Neural-network predictions for possibly hypothetical materials.

[ML-r2SCAN] orthorhombic MgP2 (Pna21, orthorhombic): transverse sound speed = 3.41 km/s
[ML-r2SCAN] trigonal W2ZnRb3O9 (P-3m1, trigonal): transverse sound speed = 2.89 km/s
[ML-r2SCAN+U] V4CuNiO12 (C2): transverse sound speed = 3.07 km/s
[ML-r2SCAN+rVV10] orthorhombic C3H7NiSe (P212121, orthorhombic): transverse sound speed = 1.86 km/s
[ML-r2SCAN] tetragonal Pb2PtPd2SnGa3Sc3 (I-4m2, tetragonal): transverse sound speed = 2.01 km/s
[ML-r2SCAN+rVV10] monoclinic C2F3CuN4 (P21/c, monoclinic): transverse sound speed = 1.73 km/s
[ML-r2SCAN] TmNb6Se8 (R-3): transverse sound speed = 2.74 km/s
[ML-r2SCAN+U] monoclinic NbCoO4 (P2/c, monoclinic): transverse sound speed = 4.02 km/s
[ML-r2SCAN] tetragonal CPdCuSb2 (P4/nmm, tetragonal): transverse sound speed = 2.24 km/s
[ML-r2SCAN] Ce4LuAgSn4 (P63mc): transverse sound speed = 2.17 km/s
[ML-r2SCAN] FeRuGe (Ima2): transverse sound speed = 2.82 km/s
[ML-r2SCAN+U] tetragonal Cr8La3Ca3O20 (I41, tetragonal): transverse sound speed = 4.14 km/s
[ML-r2SCAN] La2Sb4GaSi3 (P-3m1): transverse sound speed = 2.16 km/s
[ML-r2SCAN] orthorhombic AuRhCuS4 (Imma, orthorhombic): transverse sound speed = 2.08 km/s
[ML-r2SCAN] Ta3V5Ge30 (P63/m): transverse sound speed = 3.15 km/s
[ML-r2SCAN] orthorhombic Mo2CrZn2TaC4 (Imm2, orthorhombic): transverse sound speed = 3.80 km/s